Machine-learning estimates, not calculations

Interstitial H in the first coordination shell of one Sn atom in place of a host Al atom in wurtzite AlN [P63mc] was studied in ML-HSE06 (remark: shallow levels aren't counted), where its thermodynamic +2/0 level above the valence band equals 2.44 eV. Within ML-predicted HSE06, the C_O substitutional defect paired with Al occupying one Si site at nearest-neighbour distance in hafnon, HfSiO4 (remark: shallow levels aren't counted) is found to have a +5/+3 ionization level above the VBM of 2.17 eV.